Within ML-r2SCAN+rVV10 with HSE06 band edges, P-6m2 WN(10-10) on Pnma BaCl2(100) (remark: this method failed a lab check) is found to have an electron injection barrier of 3.08 eV.
Within ML-r2SCAN+rVV10 with HSE06 band edges, hexagonal Ta₂GaC(0001)/orthorhombic InSbS₃(001) (remark: this method failed a lab check) is found to have an electron injection barrier of 0.61 eV.
Within ML-r2SCAN+rVV10 with HSE06 band edges, cubic PdAs₂(100)/cubic SnTe(100), coincidence cell 4 (remark: this method failed a lab check) is found to have an electron injection barrier of 0.53 eV.
hexagonal La(0001)/tetragonal MgTa₂O₆(101) was studied in ML-r2SCAN+rVV10 with HSE06 band edges (remark: this method failed a lab check), where its electron injection barrier equals 0.33 eV.
hexagonal Ti(101̄0)/orthorhombic ZnSiN₂(100) was studied in ML-r2SCAN+rVV10 with HSE06 band edges (remark: this method failed a lab check), where its electron injection barrier equals 2.01 eV.
Within ML-r2SCAN+rVV10 with HSE06 band edges, Im-3m Ta(110) on Fddd Sc2Te3(001) (remark: this method failed a lab check) is found to have an electron injection barrier of 0.09 eV.
tetragonal In(101)/tetragonal BaSrTi₂O₆(110) [perovskite (100)] was studied in ML-r2SCAN+rVV10 with HSE06 band edges (remark: this method failed a lab check), where its electron injection barrier equals 0.15 eV.
cubic NdPt₂(100)/tetragonal AlGaAs₂(100) [zincblende (110)] was studied in ML-r2SCAN+rVV10 with HSE06 band edges (remark: this method failed a lab check; 4f levels left out), where its electron injection barrier equals 1.00 eV.